Estimates, from a fitted model

For each compound: ML-estimated fundamental band gap [eV]; ML-estimated elastic modulus E [GPa]; ML-estimated shear modulus [GPa]; ML-estimated highest optical phonon frequency [cm⁻¹]; ML-estimated bulk modulus [GPa]
Ge0.99Si0.01O2: 4.81 149 60 936 100
La20Mo12Br4O63: 3.03 105 41 892 90
Cs2CdGeS4: 3.29 23.7 9 420 21
CsLaCdS3 (Cmcm, no. 63): 3.35 37.3 15 307 25
TaLiS3: 1.15 64 27 437 50
CaMnO2 (R-3m, no. 166): 3.82 166 69 476 130
Ag0.6K0.4F: 3.91 34.3 13 294 47
Sr2NdTa3O11: 4.07 183 72 881 130